However they are worded, all statements below give machine-learned estimates of the named method's results, not calculations or measurements. Some random noise has been added.

Based on surrogate r2SCAN, the relaxed interfacial work of separation for Pd(001) on O-ended PtCoO2(0001) (delafossite structure) with O at an areal density of 11.0 nm^-2 where the two meet (remark: not checked against measurements) is estimated at 0.1 J/m2.
The surrogate r2SCAN number for the segregation energy (best interface site versus semiconductor bulk, negative values favour pile-up) of the Nb_i defect placed at the Ru2P-on-Ge(111) interface (remark: an idealized interface) is -4.03 eV.
For a system consisting of Pt at an interstitial site and Ta substituting for Sr side by side in tetragonal SrTiO3, the surrogate HSE06 binding energy (drop in energy from two distant neutral defects to one neutral pair) is 2.40 eV.
Our surrogate r2SCAN+rVV10 estimate of the relaxed work of separation (impurity left on the energetically preferred surface) for the Cd(0001)/baddeleyite-type ZrO2(111) interface after the addition of 8.8 Ti atoms per square nanometre (remark: this method failed a lab check: a work of adhesion's change between two substrates) is about 2.1 J/m2.
In this work, the impurity-modified work of separation for the Ga(010)/bixbyite-type Y2O3(110) interface after the addition of Zr impurities at 8.8e14 cm⁻² (remark: this method failed a lab check: a work of adhesion's change between two substrates) at the surrogate r2SCAN+rVV10 level is 1.78 J/m².
For W(110) on HfC(001) (rock salt structure) with O at a coverage of 1/4 ML where the two meet (remark: not checked against measurements), the surrogate r2SCAN work of adhesion (energy per area to part the interface into relaxed surfaces, leaving the impurity where the energy is lower) is 1.87 J/m2.
Surrogate HSE06 puts the binding energy (separated minus paired, all defects neutral) for a complex of an extra Mo atom between lattice sites and the W-on-Si substitution at nearest-neighbour separation in hafnon, HfSiO4 at 5.0 eV.
The surrogate HSE06 neutral complex binding energy for the Cu_i defect and Zr substituting for Ge in adjacent positions in the Ge (Fd-3m) lattice is 2.2 eV.
For the Pt(111)-on-Pt-ended PtCoO2(0001) (delafossite structure) interface carrying 12.5 S atoms per square nanometre (remark: not checked against measurements), the work of separation (relaxed, with the impurity staying on whichever surface gives the lower energy) expected from surrogate r2SCAN is 1.01 J/m2.
For a system consisting of Ta at an interstitial site in the first coordination shell of Ga occupying one Ge site in SiGe, the surrogate HSE06 neutral-pair binding energy (positive when the pair is more stable than its separate neutral parts) is about 1.4 eV.
Property: neutral-pair binding energy; system: silicon with substitutional Cu sitting right next to the In_Si substitutional defect; surrogate HSE06 value: 0.8 eV.
Property: work of separation (relaxed separated slabs minus the joined interface, per unit area, with the impurity on its preferred side); system: Ce(001) on anti-CdI2-type Ta2C(01-11) with C at 0.80 monolayer coverage where the two meet (remark: this method has passed no lab check, and failed one on pairs that react); surrogate r2SCAN+rVV10 value: about 3.4 J/m2.
For the nearest-neighbour configuration of the Ba_Zn substitutional defect and one B atom in place of a host In atom in crystalline InGaZnO4, with Ga and Zn ordered in rows, the surrogate HSE06 pair stabilization energy (energy saved by combining two neutral defects into a neutral complex) is 1.3 eV.
We consider the Al_i defect at the interface of Cr3Ge on SiGe(001) (remark: an idealized interface), for which the surrogate r2SCAN solute segregation energy (energy with the dopant at its preferred interface site less that with it in the semiconductor) is -3.2 eV.
The defect-pair binding energy (all species neutral, positive for attraction) that surrogate HSE06 assigns to one Li atom in an interstitial position in the first coordination shell of an extra W atom between lattice sites in germanium is 0.9 eV.
For a single Cl atom replacing As and the P_Al substitutional defect on neighbouring sites in zinc-blende AlAs, the pair dissociation energy (energy needed to split the neutral pair into isolated neutral defects) expected from surrogate HSE06 is 2.01 eV.
The surrogate r2SCAN+rVV10 prediction for the relaxed work of separation of W(110) deposited over O at a dose of 1.1e15 cm^-2 on TaN-ended Ta2N(10-11) (ε-Fe2N structure) (remark: this method has passed no lab check, and failed one on pairs that react) is 2.31 J/m².
Result for the Sn(100)/CoSi2(111) (fluorite structure) interface after the addition of 8.2e14 atoms/cm² of F (remark: not checked against measurements), surrogate r2SCAN level, work of separation after relaxation: about 0.00 J/m2.
